A fitted model's guesses for known or invented materials (not simulated directly).

We ran ML-r2SCAN+U on BaSnGeO5 [C2/c] and found that its minimum lattice thermal conductivity is 1.0 W m-1 K-1.

When Ni3CuZn2 [P4/mmm] is calculated with ML-r²SCAN (remark: probably metallic, and in good metals electrons carry most of the heat), the minimum lattice thermal conductivity is 1.2 W m-1 K-1.

When Sc8BeGa4Fe6 [No. 148] is calculated with ML-r²SCAN (remark: probably metallic, and in good metals electrons carry most of the heat), the minimum lattice thermal conductivity is 0.9 W m-1 K-1.

We ran ML-r²SCAN on Zr3Pd [P4/mmm] (remark: probably metallic, and in good metals electrons carry most of the heat) and found that its minimum lattice thermal conductivity is 0.70 W m-1 K-1.

We ran ML-r²SCAN on LaMnIrGe2 [No. 119] (remark: probably metallic, and in good metals electrons carry most of the heat) and found that its minimum lattice thermal conductivity is 0.78 W m-1 K-1.

We ran ML-r2SCAN+rVV10 on C10H6NdN10Mg6 [No. 15] and found that its minimum lattice thermal conductivity is 1.3 W m-1 K-1.

We ran ML-r²SCAN on Mg6In2N [Fm-3m] (remark: probably metallic, and in good metals electrons carry most of the heat) and found that its minimum lattice thermal conductivity is 0.75 W m-1 K-1.

When YV5PdAu3 [No. 140] is calculated with ML-r²SCAN (remark: probably metallic, and in good metals electrons carry most of the heat), the minimum lattice thermal conductivity is 0.74 W m-1 K-1.

We ran ML-r²SCAN on YMg4Ni2 [P42/mnm] (remark: probably metallic, and in good metals electrons carry most of the heat) and found that its minimum lattice thermal conductivity is 0.78 W m-1 K-1.

When HfTiLi2Ir2Al2 [No. 115] is calculated with ML-r²SCAN, the minimum lattice thermal conductivity is 1.0 W m-1 K-1.

When Mg4IrZn2Ga [No. 166] is calculated with ML-r²SCAN (remark: probably metallic, and in good metals electrons carry most of the heat), the minimum lattice thermal conductivity is 0.79 W m-1 K-1.

We ran ML-r2SCAN+rVV10 on Bi8Sb6Te3S3 [P4/nmm] (remark: probably metallic, and in good metals electrons carry most of the heat) and found that its minimum lattice thermal conductivity is 0.36 W m-1 K-1.

When Mo3N2 [No. 167] is calculated with ML-r²SCAN (remark: probably metallic, and in good metals electrons carry most of the heat), the minimum lattice thermal conductivity is 1.7 W m-1 K-1.

We ran ML-r2SCAN+U on Na2Li4Ge3F18 [No. 63] and found that its minimum lattice thermal conductivity is 1.1 W m-1 K-1.

We ran ML-r²SCAN on LaBa2Ge2 [No. 5] (remark: probably metallic, and in good metals electrons carry most of the heat) and found that its minimum lattice thermal conductivity is 0.36 W m-1 K-1.

We ran ML-r2SCAN+rVV10 on AlTe5 [No. 63] (remark: probably metallic, and in good metals electrons carry most of the heat) and found that its minimum lattice thermal conductivity is 0.29 W m-1 K-1.